Machine-learning estimates:

Compound, Space group, System, Method, Defect formation energy [eV]
Hf2V3C4, #8, "neutral v_{C} defect, C-rich growth conditions", ML-r2SCAN meta-GGA, 1.48